## interface of InAs with In0.375Al0.625As, coherently strained to (001)-oriented InAs0.625P0.375
ML-HSE06 + spin-orbit coupling results
remark: this method failed a lab check
CBO (In0.375Al0.625As relative to InAs): 0.8 eV

## Cd0.625Mg0.375S0.5625Te0.4375/Hg0.5625Zn0.4375Se0.6875Te0.3125 on In0.875Ga0.125P(110)
ML-HSE06 + spin-orbit coupling results
remark: this method failed a lab check
CBO (Hg0.5625Zn0.4375Se0.6875Te0.3125 relative to Cd0.625Mg0.375S0.5625Te0.4375): -0.8 eV

## interface of Al0.8125Ga0.1875As0.4375Sb0.5625 with InAs0.4375P0.5625, coherently strained to (001)-oriented InP
ML-HSE06 + spin-orbit coupling results
remark: this method failed a lab check
CBO (InAs0.4375P0.5625 relative to Al0.8125Ga0.1875As0.4375Sb0.5625): -0.9 eV

## interface of Al0.6875Ga0.3125Sb with In0.0625Al0.9375As, coherently strained to (001)-oriented GaSb
ML-HSE06 + spin-orbit coupling results
remark: this method failed a lab check
CBO (In0.0625Al0.9375As relative to Al0.6875Ga0.3125Sb): -0.6 eV

## MgS0.875Te0.125/Hg0.1875Zn0.375Mg0.4375S on GaAs(001)
ML-HSE06 + spin-orbit coupling results
remark: this method failed a lab check
CBO (Hg0.1875Zn0.375Mg0.4375S relative to MgS0.875Te0.125): -0.8 eV

## interface of Cd0.3125Mg0.6875S with ZnS0.4375Te0.5625, coherently strained to (001)-oriented GaAs
ML-HSE06 + spin-orbit coupling results
remark: this method failed a lab check
CBO (ZnS0.4375Te0.5625 relative to Cd0.3125Mg0.6875S): 0.3 eV

## interface of Al0.5625Ga0.4375N with In0.25Al0.3125Ga0.4375N, coherently strained to (0001)-oriented GaN
ML-HSE06 + spin-orbit coupling results
remark: this method failed a lab check
CBO (In0.25Al0.3125Ga0.4375N relative to Al0.5625Ga0.4375N): -1.0 eV

## interface of Zn0.75Cd0.25S0.5Te0.5 with InP, coherently strained to (110)-oriented ZnSe
ML-HSE06 + spin-orbit coupling results
remark: this method failed a lab check
CBO (InP relative to Zn0.75Cd0.25S0.5Te0.5): -0.4 eV

## interface of In0.1875Al0.75Ga0.0625As0.1875P0.8125 with Al0.5625Ga0.4375As, coherently strained to (001)-oriented GaAs
ML-HSE06 + spin-orbit coupling results
remark: this method failed a lab check
CBO (Al0.5625Ga0.4375As relative to In0.1875Al0.75Ga0.0625As0.1875P0.8125): 0.4 eV

## interface of In0.1875Ga0.8125As0.6875Sb0.3125 with In0.25Ga0.75As0.25Sb0.75, coherently strained to (001)-oriented InP
ML-HSE06 + spin-orbit coupling results
remark: this method failed a lab check
CBO (In0.25Ga0.75As0.25Sb0.75 relative to In0.1875Ga0.8125As0.6875Sb0.3125): 0.3 eV

## interface of In0.375Ga0.625As0.8125P0.1875 with In0.3125Ga0.6875P, coherently strained to (001)-oriented GaAs0.4375P0.5625
ML-HSE06 + spin-orbit coupling results
remark: this method failed a lab check
CBO (In0.3125Ga0.6875P relative to In0.375Ga0.625As0.8125P0.1875): 0.4 eV

## Hg0.6875Mg0.3125Te/Zn0.25Mg0.75Te on Hg0.5Cd0.5Te(001)
ML-HSE06 + spin-orbit coupling results
remark: this method failed a lab check
CBO (Zn0.25Mg0.75Te relative to Hg0.6875Mg0.3125Te): 1.3 eV